Estimates, from a fitted model

As for Ba0.69Sr0.31Pb3 (space group R-3m, no. 166), its ML-estimated Debye temperature is 98.0 K.
As for YFe2.95V0.05, its ML-estimated Debye temperature is 230 K.
As for TbCeNb, its ML-estimated Debye temperature is 157 K.
As for LaNi2P1.1Ge0.9, its ML-estimated Debye temperature is 352 K.
As for CeZr4Sb12, its ML-estimated Debye temperature is 239 K.
As for CdB2Rh3 (space group P6/mmm), its ML-estimated Debye temperature is 418 K.
As for Nb2Ni3S8 (space group Pbam, no. 55), its ML-estimated Debye temperature is 285 K.